Estimates for ideal, clean interfaces

Compound; Method; Remark; Work of separation [J/m2]
monoclinic LaTaO4(100)/cubic MgAl2O4(110) interface; ML-r2SCAN+rVV10; -; 1.6
rhombohedral RbLaO2(10-14)/trigonal Er2O2Se(0001) interface; ML-r2SCAN+rVV10; -; 0.8
cubic Co2MnGa(100)/face-centered cubic Au(111) interface; ML-r2SCAN+rVV10; -; 3.3
β-ThCl4(001)/tetragonal PbTiO3(100) interface; ML-r2SCAN+rVV10; -; 0.6
Ce(001)/tetragonal zirconia-type ZrO2(101); ML-r2SCAN+rVV10; this method failed a lab check: a work of adhesion's change between two substrates; 1.9
hexagonal Pt2B(0001)/cubic Rb2Te(111) interface; ML-r2SCAN+rVV10; this method failed a lab check: work of separation; 1
L12 ThRh3(110)/tetragonal Ir3Si(110) interface; ML-r2SCAN+rVV10; -; 4.9
Pm-3m ZrIr3(100) on P4/nmm PrOCl(001); ML-r2SCAN+rVV10; this method failed a lab check: work of separation; 1.2
rhombohedral Ti2O3(01-12)/hexagonal MoP(0001) interface; ML-r2SCAN+rVV10; -; 3.2
body-centered cubic Mo(100)/α-W(111) interface; ML-r2SCAN+rVV10; -; 5.7
Hf(0001) on GaN(10−10) (wurtzite structure); ML-r2SCAN+rVV10; this method failed its lab check; 3.1
orthorhombic LaFeO3(100)/rhombohedral RbLaO2(10-14) interface; ML-r2SCAN+rVV10; -; 0.8
ζ-Fe2N-type W2C(010)/tetragonal Cu2ZnSiTe4(110) interface; ML-r2SCAN+rVV10; this method failed a lab check: work of separation; 1.9
I-43d Y2C3(100) on Pm-3m TbHg(100); ML-r2SCAN+rVV10; -; 2.8
SiC(110) (F-43m)/hexagonal LiO(0001) interface; ML-r2SCAN+rVV10; -; 1.3
cubic PbS(110)/tetragonal CuGaTe2(110) interface; ML-r2SCAN+rVV10; -; 0.8
orthorhombic Ir2Si(001)/α-Al(100) interface; ML-r2SCAN+rVV10; -; 3.9
Fm-3m YSb(100) on I4/mmm ZrAl3(001); ML-r2SCAN+rVV10; -; 1.4
orthorhombic Ru2Si(001)/trigonal Pr2O2S(01-11) interface; ML-r2SCAN+rVV10; this method failed a lab check: work of separation; 1.4
I-42d CuInTe2(110) on Pnma ThSe2(101); ML-r2SCAN+rVV10; -; 0.6
orthorhombic CaTi2O4(001)/cubic KBr(100) interface; ML-r2SCAN+rVV10; this method failed a lab check: work of separation; 0.8
monoclinic Ir4Si5(10-1)/hexagonal Mg(10-10) interface; ML-r2SCAN+rVV10; -; 2.2
CuAu-I-type MnPt(101)/wurtzite-derived Zn2PN3(100) interface; ML-r2SCAN+rVV10; this method failed a lab check: work of separation; 1.7
tetragonal Mo3B2(201)/sulvanite-type Cu3TaTe4(110) interface; ML-r2SCAN+rVV10; this method failed a lab check: work of separation; 1.4
cubic Nb3Sn(110)/hexagonal Hf5Si3(10-10) interface; ML-r2SCAN+rVV10; -; 5.3
orthorhombic LaInO3(100)/orthorhombic LaScO3(001) interface; ML-r2SCAN+rVV10; -; 2.7
P-3m1 Ag2F(01-11) on I4/mmm WSi2(001); ML-r2SCAN+rVV10; -; 1.9
Pm-3m Ni3Ge(111) on Pm-3m HfIr3(111); ML-r2SCAN+rVV10; -; 4.4
scheelite-type CaZnF4(101)/cubic Mg2Sn(110) interface; ML-r2SCAN+rVV10; -; 1.6
tetragonal TiSb2(110)/trigonal PtSe2(0001) interface; ML-r2SCAN+rVV10; -; 0.7
ζ-Fe2N-type W2C(111)/trigonal Ag2F(01-11) interface; ML-r2SCAN+rVV10; -; 2.7
Fm-3m PbS(110) on P-62m SrP(10-10); ML-r2SCAN+rVV10; -; 1